Learned estimates of DFT results for materials that may not exist (not first-principles results):

[ML-r2SCAN+rVV10] Bi(0001) coating on La2O3(0001): spacing = 2.94 Å